Predictions of a model fitted to DFT for known or invented materials (not simulated directly).

[ML-r2SCAN+D3] melt-quenched amorphous Si18As15Sb17Te36S14 (remark: a learned potential made the glass): energy of formation = -0.08 eV atom⁻¹
[ML-DFT-r2SCAN] BaSn2F7 (C2/m): ΔHf = -3.02 eV atom⁻¹
[ML-DFT-r2SCAN] ScRh3/c-BN(110) contact: interface energy = 3.18 J/m²
[ML-DFT-r2SCAN] ScCu4Pb3Se2S6(311) surface (P4/mmm): surface energy γ = 0.38 J/m²